Within ML-r²SCAN with HSE06 band edges, V on Ag's site in Ag7PS6 (P213) (in the growth that favours it most) (remark: further charges may be stable) is found to have a formation energy ΔEf with the Fermi level at the center of the bandgap of 1.77 eV.

Within an ML model of the study of a defect (r²SCAN+rVV10, against HSE06's band edges, with one trapped carrier's self-interaction removed), a Li(Cd) center in orthorhombic ordered CdSe0.75S0.25 (Pmn2_1) (remark: further charges may be stable) is found to have a defect formation energy E_f (EF at midgap, most favorable chemical potentials) of 0.42 eV.